Ge2 Ir1 Si1 (Pmc21) by ML-r2SCAN meta-GGA → formation enthalpy -0.22 eV atom⁻¹
bilayer GeBi2Se4 by ML-r²SCAN+rVV10 (remark: this method failed a lab check) → work of separation 0.302 J/m²